{"compound": "Pb2Cu3O2(BrO3)2(SeO3)2", "space_group": "Cmc21", "method": "ML-r2SCAN+rVV10", "modulus of elasticity [GPa]": 56}
{"compound": "Ba6HfSe8", "space_group": "Fm-3m", "method": "ML-r2SCAN with spin–orbit coupling", "r²SCAN bandgap including SOC [eV]": 2.20}